1. a-(ZrO2)0.53(SiO2)0.26(HfO2)0.21: ML-r²SCAN+rVV10 (remark: a learned potential made the glass) energy of formation from the elements -3.47 eV atom⁻¹
2. a-N96H4 (2.649 g/cm3): ML-r²SCAN+rVV10 (remark: a learned potential made the glass) energy of formation from the elements 0.06 eV atom⁻¹
3. amorphous Si45Mg29B26 oxynitride with 6% N: ML-r²SCAN+rVV10 (remark: a learned potential made the glass) energy of formation from the elements -2.73 eV atom⁻¹
4. a-(SiO2)0.718(Al2O3)0.224(B2O3)0.058: ML-r²SCAN+rVV10 (remark: a learned potential made the glass) energy of formation from the elements -2.97 eV atom⁻¹